Surrogate-model predictions

estimated HSE06 run on ferroelectric orthorhombic HfO2, extra Cr atom between lattice sites with H at an interstitial site as its nearest neighbour finished: association energy for Cr_i(+1) + H_i(+1) → Cr_i–H_i(+2) = -0.08 eV
surrogate HSE06 run on hexagonal La2O3, S in place of one O atom paired with a Zr atom occupying a La site (remark: shallow levels aren't counted) finished: (+7/+5) level measured from the valence band maximum = 1.03 eV